Surrogate-model predictions for materials that may not exist (not simulated directly):

[ML-r2SCAN] tetragonal O8 V1 Y1 Zr2 [I-4]: single-crystal elastic constant C44 = 27 GPa
[ML-r2SCAN+U] triclinic O29 P12 [P-1]: single-crystal elastic constant C44 = 26 GPa
[ML-r2SCAN] monoclinic Au5 Fe4 Pd2 [P2/m]: single-crystal elastic constant C44 = 49 GPa
[ML-r2SCAN] rhombohedral Gd3 In1 Mo6 S11 [R-3]: single-crystal elastic constant C44 = 35 GPa
[ML-r2SCAN] monoclinic Ba4 Rh2 Zn3 [C2/m]: single-crystal elastic constant C44 = 14 GPa
[ML-r2SCAN] orthorhombic O1 Sc2 Ta1 [Cmmm]: single-crystal elastic constant C44 = 65 GPa
[ML-r2SCAN+rVV10] VW4Se10 [R3m]: single-crystal elastic constant C44 = 14 GPa
[ML-r2SCAN+rVV10] Li2MgSnTe4 [I-42m]: single-crystal elastic constant C44 = 15 GPa
[ML-r2SCAN] trigonal Cr1 Mn5 Ti4 [P-3]: single-crystal elastic constant C44 = 64 GPa
[ML-r2SCAN] cubic Ag1 Fe4 O8 Zn1 [F-43m]: single-crystal elastic constant C44 = 63 GPa
[ML-r2SCAN] orthorhombic C2 Ni3 Ta6 V3 [Imm2]: single-crystal elastic constant C44 = 124 GPa
[ML-r2SCAN] Ta3V3FeS13 [C2]: single-crystal elastic constant C44 = 26 GPa
[ML-r2SCAN] Ag2GeTeO6 [R3]: single-crystal elastic constant C44 = 4 GPa
[ML-r2SCAN] hexagonal Au4 Ca2 In1 Sc1 [P63/mmc]: single-crystal elastic constant C44 = 26 GPa
[ML-r2SCAN] tetragonal Al3 Ga2 Mg1 Sr2 [I4/mmm]: single-crystal elastic constant C44 = 37 GPa
[ML-r2SCAN] tetragonal Au1 Nb1 Ni2 [P42/m]: single-crystal elastic constant C44 = 93 GPa